Estimates, from a fitted model

Columns: ML-estimated heat of formation [eV/atom]; ML-estimated Debye θ [kelvin]; ML-estimated maximum zone-centre phonon frequency [cm⁻¹]; ML-estimated H_V [HV]; ML-estimated shear modulus G [GPa]
CdS3 | -0.39 230 470 176 17
Pr10Ga8O27 | -3.13 490 680 938 80
Sr2TeO5 | -2.46 420 760 644 57
TlI3 | -0.34 92 150 41.9 5.8
Si2Ru | -0.50 600 490 1263 110
Y0.96Sc0.04H2.9 (P-3c1, No. 165) | -0.63 510 1600 644 51
Sr0.95Ba0.05O1.968 | -2.24 390 850 362 41
Sr2GdO3F | -3.56 360 580 450 49